Estimates for ideal, clean interfaces

ScGe2(001) (Cmcm)/CaHBr(001) (P4/nmm) interface by estimated r²SCAN+rVV10 (remark: this method failed a lab check: work of separation) → work of separation W_sep 0.35 J/m^2
NiAl(110) coating on Sn-terminated Zr2SnC(0001) by estimated r²SCAN+rVV10 (remark: this method has passed no lab check, and failed one on pairs that react) → work of separation W_sep 2.35 J/m^2
Os(0001) (P63/mmc)/Ti3InN(110) (Pm-3m) interface by estimated r²SCAN+rVV10 → work of separation W_sep 5.07 J/m^2
C2/m Nb6C5(11-1) on P4/mmm FePt(001) by estimated r²SCAN+rVV10 → work of separation W_sep 3.76 J/m^2